# Estimates from a network trained on simulations

Calculations on La2RhAg2 [Amm2] with ML-r²SCAN yield a transverse sound speed of 1.5 km/s.